# Output of a DFT surrogate for materials that may not exist (not simulated directly)

* a-Pb–Nb–Ti–O (16.7 at.% Pb, 11.1 at.% Nb, 9.3 at.% Ti and 63 at.% O): ML-r2SCAN+rVV10 (remark: a learned potential made the glass) formation energy E<sub>f</sub> -2.49 eV/atom
* amorphous Zr42Si26Hf20Ta12 oxide: ML-r2SCAN meta-GGA (remark: a learned potential made the glass) static dielectric constant ε<sub>0</sub> 15.0